antimony (Sb) (I4_1/amd), dilute solid solution of ruthenium
functional: ML-r2SCAN meta-GGA
solution energy E_sol (elemental solute reference): 0.6 eV

Ba3P2Se8 (P2_1/c), K-for-Ba substitution, in the growth regime where the defect forms most readily
functional: ML-r²SCAN+rVV10 with HSE06 band edges
remark: further charges may be stable
formation energy (EF = Eg/2): 0.0 eV

diamond(110) covered by VNi2
functional: ML-r²SCAN with HSE06 band edges
remark: this method failed a lab check
electron Schottky barrier: 4.3 eV

CsMgTiF6 (Imma)
functional: ML-HSE06 hybrid DFT
estimated Eg: 3.3 eV